## Fe₇Co₇Ni₃H₁₁ (P4/mmm)
ML-r2SCAN meta-GGA results
formation energy: -0.01 eV/atom